Learned estimates of DFT results for materials that may not exist (not calculations):

We ran ML-HSE06 on a Si self-interstitial in Si₇Ge₃P₁₃N₃ (C2/m) (remark: further charges may be stable) and found that its (0/1-) thermodynamic transition level above the valence band edge is 1.33 eV.
We ran ML-RPBE on a (102) slab of YScZn (P4/nmm) and found that its OH adsorption energy (RPBE) is -2.41 eV.